Machine-learning estimates for real and hypothetical materials (not simulated directly)

With ML-r2SCAN+U, we obtain for monoclinic CrN<sub>2</sub>O<sub>6</sub> (space group P2<sub>1</sub>/c) an estimated band gap of 1.1 eV.
Calculations on a NiBi<sub>2</sub>/3C-SiC(100) Schottky contact with ML-r2SCAN with HSE06 band edges (remark: this method failed a lab check) yield an electron barrier of 0.7 eV.
Calculations on a WC/O-terminated diamond(110) Schottky contact with ML-r2SCAN with HSE06 band edges (remark: this method failed a lab check) yield an electron barrier of 3.3 eV.
Calculations on ZrRhSe (space group F-43m) with ML-r²SCAN yield an estimated band gap of 0.0 eV.